Machine-learning estimates, not calculations

Within ML-estimated HSE06, the La interstitial carrying total charge +3 in Y3Al5O12 (garnet) is found to have a kinetic barrier to long-range diffusion of 1.51 eV. Within ML-r2SCAN, interstitially diffusing Ni, q = 0 in LaAlO3 (space group R-3c) (rhombohedral) is found to have a migration energy of 1.27 eV. Within surrogate r2SCAN, Te_O with a neighbouring V_O carrying total charge +2 in BeO (space group P63mc) (wurtzite) is found to have a migration barrier of 3.94 eV. N on Au moving with a neighbouring V_Au in Au (fcc) was studied in ML-predicted r2SCAN, where its migration barrier equals 0.64 eV.